Machine-learning estimates, not calculations

Crystal & Method & Remark & Work of separation W_sep [J m-2] \\
\hline
ZnF2(100)/MgO(100) interface & ML-predicted r²SCAN+rVV10 & - & 0.67 \\
ZnSe(110)/La2TiO5(100) interface & ML-predicted r²SCAN+rVV10 & - & 1.36 \\
LaRh(010)/Mg(0001) interface & ML-predicted r²SCAN+rVV10 & - & 1.25 \\
LiC(101)/Si3Ge(110) [diamond structure (100)] interface & ML-predicted r²SCAN+rVV10 & - & 0.48 \\
MgPd(100)/Ba2PCl(10-14) interface & ML-predicted r²SCAN+rVV10 & this method failed a lab check: work of separation & 1.65 \\
Rh(111)/TaTe2(20-1) interface & ML-predicted r²SCAN+rVV10 & - & 1.8 \\
InTe(100)/ScB2(11-20) interface & ML-predicted r²SCAN+rVV10 & - & 1.61 \\
RhSi(100)/MgCO3(10-14) interface & ML-predicted r²SCAN+rVV10 & this method failed a lab check: work of separation & 0.39 \\